Calculated results with some random noise added

approximate HSE06 predicts that a defect pair of a substitutional nitrogen impurity and hydrogen at an interstitial site in Ge (remark: N_Ge–H_i(-1) may not be converged; at or just beyond a band edge in HSE06) has a charge-state transition level (-1/-2) under the CBM of -0.17 eV.
approximate HSE06 predicts that a defect pair of carbon at the oxygen position and lithium at an interstitial site in α-quartz SiO$_2$ (P3$_2$21, #154) (remark: the host may rearrange around C_O–Li_i(+3); C_O–Li_i(+3) may not be converged) has a binding energy for (C$_{\mathrm{O}}$–Li$_{\mathrm{i}}$)$^{•••}$ formed from C$_{\mathrm{O}}^{••}$ + Li$_{\mathrm{i}}^{•}$ (positive if bound) of -1.53 eV.
approximate HSE06 gives a defect pair of nitrogen at the oxygen position and a missing oxygen atom in cubic Y$_2$O$_3$ (Ia$\bar{3}$, #206) (remark: N_O–v_O(+6) has rearranged away from the named sites; N_O–v_O(+6) may not be converged; N_O–v_O(+5) may not be converged) a charge-state transition level (+6/+5) under the CBM of 5 eV.
approximate HSE06 predicts that a defect pair of titanium at the indium position and a native oxygen interstitial in c-In$_2$O$_3$ has a binding energy for Fermi level at the host's own trapped hole's level (positive if bound) of -0.51 eV.
approximate HSE06 gives Zn on Si's site next to a vacancy of Si in diamond cubic Si (Fd-3m) a binding energy for (Zn$_{\mathrm{Si}}$–v$_{\mathrm{Si}}$)$^{×}$ formed from Zn$_{\mathrm{Si}}^{×}$ + v$_{\mathrm{Si}}^{×}$ (positive if bound) of 2.23 eV.
approximate HSE06 predicts that a vacancy of Hf next to a vacancy of O in HfO2 (Pca21) (remark: the host may rearrange around v_Hf–v_O(0); v_Hf can rearrange into a lower defect) has a binding energy for (v$_{\mathrm{Hf}}$–v$_{\mathrm{O}}$)$^{×}$ formed from v$_{\mathrm{Hf}}$′′ + v$_{\mathrm{O}}^{••}$ (positive if bound) of 2.23 eV.
approximate HSE06 gives a defect pair of aluminum at the silicon position and hydrogen at an interstitial site in 4H-SiC (P6$_3$mc, #186) a charge-state transition level (0/-2) referenced to the VBM of 2.64 eV.
approximate HSE06 gives Si on N's site next to Ti on Si's site in beta-Si3N4 (P63/m) a charge-state transition level (+3/+2) referenced to the VBM of 2.35 eV.
approximate HSE06 predicts that a defect pair of tungsten at the indium position and a missing indium atom in InGaZnO$_4$ (P2/m, #10) (an ordered alloy) (remark: W_In(+3) may not be converged) has a binding energy for E$_F$ at midgap (positive if bound) of 3.86 eV.
approximate HSE06 gives a defect pair of beryllium at the gallium position and iron at the gallium position in GaN a binding energy for (Be$_{\mathrm{Ga}}$–Fe$_{\mathrm{Ga}}$)$^{×}$ formed from Be$_{\mathrm{Ga}}^{×}$ + Fe$_{\mathrm{Ga}}^{×}$ (positive if bound) of 0.23 eV.
approximate HSE06 gives S on N's site next to S on N's site in wurtzite AlN (P63mc) a binding energy for (S$_{\mathrm{N}}$–S$_{\mathrm{N}}$)$^{×}$ formed from S$_{\mathrm{N}}^{×}$ + S$_{\mathrm{N}}^{×}$ (positive if bound) of 0.12 eV.
approximate HSE06 gives a defect pair of titanium at the zirconium position and fluorine at an interstitial site in monoclinic ZrO$_2$ (remark: Ti_Zr–F_i can rearrange into a lower defect; F_i can rearrange into a lower defect) a binding energy for (Ti$_{\mathrm{Zr}}$–F$_{\mathrm{i}}$)′ formed from Ti$_{\mathrm{Zr}}^{×}$ + F$_{\mathrm{i}}$′ (positive if bound) of 0.34 eV.